Estimates for ideal, clean interfaces

Task: estimate the ML-estimated r2SCAN+rVV10 result for a tetragonal FePd(001)/rhombohedral NaRhO₂(0001) stack (remark: this method failed a lab check: work of separation).
Answer: ideal work of separation (W_sep) 1.02 J/m^2

Q: What does ML-estimated r2SCAN+rVV10 give for a hexagonal BeO(10-10)/monoclinic BiVO₄(11-1) stack?
A: The ideal work of separation (W_sep) is 0.75 J/m^2.

Task: estimate the ML-estimated r2SCAN+rVV10 result for Pt(001) on top of orthorhombic perovskite-type YAlO₃(100) (remark: this method failed a lab check: a work of adhesion's change between two substrates).
Answer: separation work 1.58 J/m^2

Task: estimate the ML-estimated r2SCAN+rVV10 result for a fcc Pd(110)/orthorhombic V₃B₄(001) stack.
Answer: ideal work of separation (W_sep) 4.56 J/m^2

Q: What does ML-estimated r2SCAN+rVV10 give for a rhombohedral MgPdF₆(0001)/trigonal SiO₂(10-10) stack?
A: The ideal work of separation (W_sep) is 1.31 J/m^2.

Task: estimate the ML-estimated r2SCAN+rVV10 result for a cubic PbS(100)/delafossite CuCrO₂(01-12) stack.
Answer: ideal work of separation (W_sep) 0.72 J/m^2

Q: What does ML-estimated r2SCAN+rVV10 give for a hexagonal TaS₂(0001)/rhombohedral CuAlO₂(11-20) stack (remark: this method failed a lab check: work of separation)?
A: The ideal work of separation (W_sep) is 0.71 J/m^2.

Task: estimate the ML-estimated r2SCAN+rVV10 result for Ca(111) on LiF(110) (rock salt structure) (remark: this method failed a lab check: a work of adhesion's change between two substrates).
Answer: separation work 0.59 J/m^2

Q: What does ML-estimated r2SCAN+rVV10 give for a hexagonal AuSn(10-11)/tetragonal Ta₄N₅(100) stack?
A: The ideal work of separation (W_sep) is 2.02 J/m^2.

Q: What does ML-estimated r2SCAN+rVV10 give for Im-3m Ta(100) on Fm-3m KCl(100) (remark: this method failed a lab check: work of separation)?
A: The ideal work of separation (W_sep) is 0.43 J/m^2.

Task: estimate the ML-estimated r2SCAN+rVV10 result for a cubic Mo₃Si(111)/hexagonal Ti₂InN(0001) stack.
Answer: ideal work of separation (W_sep) 4.43 J/m^2

Task: estimate the ML-estimated r2SCAN+rVV10 result for an orthorhombic Co₂Si(101)/hexagonal MoC(10-11) stack.
Answer: ideal work of separation (W_sep) 4.79 J/m^2

Q: What does ML-estimated r2SCAN+rVV10 give for Pnma MgB4(100) on Pbcn AlTaO4(010)?
A: The ideal work of separation (W_sep) is 1.03 J/m^2.

Q: What does ML-estimated r2SCAN+rVV10 give for a tetragonal Mo₅Ge₃(110)/cubic SrCl₂(110) stack (remark: this method failed a lab check: work of separation)?
A: The ideal work of separation (W_sep) is 0.95 J/m^2.

Q: What does ML-estimated r2SCAN+rVV10 give for Pnma BeAl2O4(010) on I4/mmm Ca4As2O(001)?
A: The ideal work of separation (W_sep) is 1.55 J/m^2.

Q: What does ML-estimated r2SCAN+rVV10 give for a hexagonal MoTe₂(0001)/orthorhombic Sr₂Ge(001) stack?
A: The ideal work of separation (W_sep) is 0.65 J/m^2.

Q: What does ML-estimated r2SCAN+rVV10 give for a tetragonal FePd(101)/enargite Cu₃AsS₄(010) stack (remark: this method failed a lab check: work of separation)?
A: The ideal work of separation (W_sep) is 1.82 J/m^2.

Task: estimate the ML-estimated r2SCAN+rVV10 result for a cubic Fe(110)/cubic YPd₃(111) stack.
Answer: ideal work of separation (W_sep) 3.39 J/m^2

Task: estimate the ML-estimated r2SCAN+rVV10 result for a monoclinic BiVO₄(11-1)/tetragonal CaMoO₄(101) stack.
Answer: ideal work of separation (W_sep) 1.44 J/m^2

Task: estimate the ML-estimated r2SCAN+rVV10 result for Y(0001) on top of rock salt-type TaC(001) (remark: this method has passed no lab check, and failed one on pairs that react).
Answer: separation work 2.91 J/m^2

Task: estimate the ML-estimated r2SCAN+rVV10 result for a cubic Pd₃Sn(110)/cubic SrTiO₃(100) stack (remark: this method failed a lab check: work of separation).
Answer: ideal work of separation (W_sep) 1.48 J/m^2

Q: What does ML-estimated r2SCAN+rVV10 give for Ca(111) on top of berlinite-type AlPO₄(10−12) (remark: this method failed a lab check: a work of adhesion's change between two substrates)?
A: The separation work is 1.66 J/m^2.

Q: What does ML-estimated r2SCAN+rVV10 give for Ca(111) on top of X1 oxyorthosilicate-type La₂SiO₅(−101) (remark: this method failed a lab check: a work of adhesion's change between two substrates)?
A: The separation work is 1.01 J/m^2.

Task: estimate the ML-estimated r2SCAN+rVV10 result for Fm-3m MnO(100) on I4/mcm CsN3(112).
Answer: ideal work of separation (W_sep) 0.62 J/m^2

Q: What does ML-estimated r2SCAN+rVV10 give for a monoclinic CoGe(001)/cubic RbF(100) stack (remark: this method failed a lab check: work of separation)?
A: The ideal work of separation (W_sep) is 0.73 J/m^2.

Task: estimate the ML-estimated r2SCAN+rVV10 result for P63/mmc K3P(0001) on Cmc21 Zn2PN3(100).
Answer: ideal work of separation (W_sep) 0.56 J/m^2

Task: estimate the ML-estimated r2SCAN+rVV10 result for a cubic SrTl(110)/α-Pt₂Si(112) stack.
Answer: ideal work of separation (W_sep) 2.74 J/m^2

Task: estimate the ML-estimated r2SCAN+rVV10 result for a tetragonal AlInP₂(100) [zincblende (110)]/cubic GeTe(100) stack.
Answer: ideal work of separation (W_sep) 0.66 J/m^2

Q: What does ML-estimated r2SCAN+rVV10 give for a rhombohedral Bi(01-12)/orthorhombic Na₃AgO₂(011) stack (remark: this method failed a lab check: work of separation)?
A: The ideal work of separation (W_sep) is 0.68 J/m^2.

Task: estimate the ML-estimated r2SCAN+rVV10 result for C2/c CaAl4O7(110) on Pca21 HfO2(100).
Answer: ideal work of separation (W_sep) 2.43 J/m^2

Task: estimate the ML-estimated r2SCAN+rVV10 result for a tetragonal AgAlS₂(110)/cubic NaF(100) stack.
Answer: ideal work of separation (W_sep) 0.41 J/m^2

Q: What does ML-estimated r2SCAN+rVV10 give for an α-Ti₃AlC₂(0001)/cubic NdB₆(111) stack?
A: The ideal work of separation (W_sep) is 3.75 J/m^2.